Surrogate-model predictions for materials that may not exist

We ran ML-r²SCAN on NiFeB [Pnma, no. 62] and found that its ω_p is 3.84 eV.
We ran ML-RPBE on a (1 1 1)-oriented surface of Rh₇Mg₄As₆ [Im3̄m, no. 229] and found that its E_ad of O using RPBE is 0.37 eV.
When a (3 3 1)-oriented surface of Rh₆Hf₂C [Fm3̄m, no. 225] is calculated with ML-r²SCAN, the vacuum work function is 4.34 eV.
We ran ML-r²SCAN+rVV10 on a (0 1 1)-oriented surface of sodium trisulfide [Pnma, no. 62] and found that its valence band maximum below the vacuum level is 4.25 eV.
We ran ML-r²SCAN on a (2 1 0)-oriented surface of Rh₃SrC [Pm3̄m, no. 221] and found that its OOH adsorption energy (r2SCAN) is 2.05 eV.
When RuPtAl2 [P4/mmm] is calculated with ML-r²SCAN, the formation enthalpy is -0.99 eV atom⁻¹.
We ran ML-r²SCAN on a (1 1 1̄)-oriented surface of Ru₃Y₂Ca₄Si₉ [C2/m, no. 12] and found that its surface energy is 1.20 J/m².
When a (011̄2)-oriented surface of GaPr₄La [P3̄m1, no. 164] is calculated with ML-r²SCAN, the vacuum work function is 2.96 eV.
We ran ML-r²SCAN+rVV10 on Cu₃Te₂S [Imm2, no. 44] and found that its formation enthalpy is -0.10 eV atom⁻¹.
We ran ML-HSE on the (110) surface of Fe9Bi4Pt3O24 [Pmn21] (from the bulk band edges) and found that its valence band maximum below the vacuum level is 5.78 eV.
When Zn3HgTe4 [I-42m] (temperature: 300) is calculated with ML-r²SCAN+rVV10, the lattice contribution to the thermal conductivity at room temperature (directional average, single isotope per element, r2SCAN + BTE) is 2.91 W/m-K.
We ran ML-r²SCAN+rVV10 on Rh(111) on W2C(111) (ζ-Fe2N structure) (remark: this method failed a lab check) and found that its work of separation is 4.43 J/m².
We ran ML-r²SCAN on InCu₅Y₁₂ [Immm, no. 71] and found that its bulk modulus is 55 GPa.
We ran ML-r²SCAN with HSE06 band edges on a vacancy on the fluorine sublattice in InSrBaF₇ [P1̄, no. 2] (in the growth that favours it most) (remark: further charges may be stable) and found that its formation energy ΔE_f with the Fermi level at the center of the bandgap is -0.21 eV.
We ran ML-r²SCAN+rVV10 on PbFr₂Br₂F₂ [I4/mmm, no. 139] and found that its effective mass (holes) is 0.74 m0.
When radium chloride [P6₃/m, no. 176] is calculated with ML-HSE, the estimated VBM–CBM gap is 6.35 eV.
When CuSrAsH [P4/nmm, no. 129] is calculated with ML-r²SCAN, the formation enthalpy is -0.66 eV atom⁻¹.
We ran ML-r²SCAN on a learned potential's paths on Ba migration by the vacancy mechanism in BaRhIn4 [Pmma] (path: the easiest) and found that its migration barrier E_m is 1.70 eV.
We ran ML-r²SCAN on Si₁₉.₁Ta₇.₉Al₅.₉O₆₇ glass (remark: a learned potential made the glass) and found that its energy of formation is -2.94 eV atom⁻¹.
When Th₂UTl₃Te₆ [C2/m, no. 12] is calculated with ML-HSE, the estimated VBM–CBM gap is 0.20 eV.
We ran ML-r²SCAN on VO₅Se [P2₁/c, no. 14] and found that its modulus of rigidity (G) is 39.3 GPa.
We ran ML-r²SCAN+rVV10 on Au (111) on an AgInS₂ (103) substrate (remark: this method failed a lab check) and found that its work of separation is 1.19 J/m².
We ran ML-r²SCAN on Zr₃Si₂/c-BN (110) and found that its interface energy per unit area is 3.27 J/m².
We ran ML-r²SCAN on Au₁₀PdGa₈In [C2/m, no. 12] and found that its modulus of rigidity (G) is 20.9 GPa.